Estimated by a model fitted to DFT

monoclinic hafnium oxide (P21/c), Li-on-Hf substitution paired with an Ag-on-Hf substitution (Li_Hf–Ag_Hf) / ML-HSE06 hybrid DFT / pairing energy for Ag_Hf^{×} + Li_Hf^{•} ⇌ (Ag_Hf–Li_Hf)^{•} (positive = bound) 0.97 eV